| formula | method | unrelaxed work of separation [J/m²] |
|---|---|---|
| monolayer HfS2 in contact with TiSe2 | ML-r2SCAN+rVV10 | 0.26 |